Estimates for ideal, clean interfaces

| Crystal | Functional | Remark | Work of separation [J/m²] |
|---|---|---|---|
| P-1 Ca2V2O7(001) on P63/mmc WSe2(0001) | ML-r2SCAN+rVV10 | - | 0.33 |
| Ti$_3$InN(100) [Pm$\bar{3}$m]/ZnCr$_2$O$_4$(100) [Fd$\bar{3}$m] interface | ML-r2SCAN+rVV10 | this method failed a lab check: work of separation | 4.21 |